Machine-learning estimates for possibly hypothetical materials.

ML-r2SCAN+rVV10 with HSE06 band edges run on barium hexafluoroarsenate (P1, no. 1), In_As defect, at the allowed chemical potentials that minimize its formation energy (remark: further charges may be stable) finished: formation energy with Fermi level in mid gap = 2.21 eV
ML-r2SCAN+rVV10 with HSE06 band edges run on Si2SnSb6Se13 (P2_1/c, no. 14), Se_Sb defect, at the allowed chemical potentials that minimize its formation energy (remark: further charges may be stable) finished: formation energy with Fermi level in mid gap = 0.96 eV